Approximate values: calculated results with some random noise added.

The approximate HSE06 data give the pairing energy for neutral defects (isolated defects minus complex) for the Ga_{Si}–Bi_{Si} pair in silicon as 1.66 eV.
Checked the approximate HSE06 pairing energy for neutral defects (isolated defects minus complex) for the V_{P}–Cd_{In} pair in indium phosphide and got about 1.4 eV.
Based on approximate HSE06, the pairing energy for neutral defects (isolated defects minus complex) for the O_{i}–O_{C} pair in 4H-silicon carbide is estimated at 4.3 eV.
At the approximate HSE06 level, the pairing energy for neutral defects (isolated defects minus complex) for the Sn_{Ga}–Fe_{Ga} pair in monoclinic gallium(III) oxide is 0.90 eV.
Evaluating the pairing energy for neutral defects (isolated defects minus complex) for the F_{i}–S_{Ge} pair in germanium with approximate HSE06 gives 1.00 eV.
Our approximate HSE06 estimate of the pairing energy for neutral defects (isolated defects minus complex) for Ga on Si's site next to interstitial Li in α-quartz SiO2 (P3221) (remark: Ga_Si–Li_i can rearrange into a lower defect) is about 7.17 eV.
The predicted pairing energy for neutral defects (isolated defects minus complex) for O on N's site next to P on Si's site in beta-Si3N4 (P63/m) (remark: the host may rearrange around O_N(0)), using approximate HSE06, is 3.63 eV.
Next is As on Si's site next to Sb on Si's site in zinc-blende SiGe (F-43m, an ordered alloy), where approximate HSE06 puts the pairing energy for neutral defects (isolated defects minus complex) at about -0.1 eV.
Q: What is the approximate HSE06 pairing energy for neutral defects (isolated defects minus complex) for C on N's site next to S on N's site in wurtzite AlN (P63mc)? A: about 4.11 eV.
[approximate HSE06] The pairing energy for neutral defects (isolated defects minus complex) for the Ti_{Al}–Ge_{Al} pair in aluminum nitride is 1.1 eV.
The approximate HSE06 data give the pairing energy for neutral defects (isolated defects minus complex) for B on Mg's site next to B on Mg's site in MgO (Fm-3m) as 4.7 eV.
With the approximate HSE06 functional, the pairing energy for neutral defects (isolated defects minus complex) for P on In's site next to Se on P's site in zinc-blende InP (F-43m) works out to about 0.4 eV.
When the Ni_{i}–Bi_{Si} pair in silicon is treated with approximate HSE06, the pairing energy for neutral defects (isolated defects minus complex) is -0.3 eV.
The short answer is that the approximate HSE06 pairing energy for neutral defects (isolated defects minus complex) for the V_{Zn}–V_{S} pair in zinc blende ZnS (F-43m, #216) is 4.33 eV.
The predicted pairing energy for neutral defects (isolated defects minus complex) for the S_{O}–S_{O} pair in m-hafnia (remark: a level of S_O–S_O may be missing), using approximate HSE06, is 0.64 eV.
